Surrogate-model predictions

| Crystal | Functional | Work of separation [J/m²] |
|---|---|---|
| orthorhombic Cu<sub>3</sub>Sn (001) on a bcc Cr (111) substrate | ML-predicted r2SCAN+rVV10 | 3.02 |
| Cmcm NbB(111) on P21/c MoO2(100) | ML-predicted r2SCAN+rVV10 | 2.64 |
| Fd-3m NdPt2(110) on P63/mmc Ti3AlC2(0001) | ML-predicted r2SCAN+rVV10 | 4.13 |
| orthorhombic PtGe (011) on an orthorhombic Cu<sub>2</sub>SnTe<sub>3</sub> (121) substrate | ML-predicted r2SCAN+rVV10 | 0.93 |